Task: estimate the ML-r²SCAN result for amorphous HfO2-doped SiO2 (14 mol% HfO2) (remark: a learned potential made the glass).
Answer: εs 4.78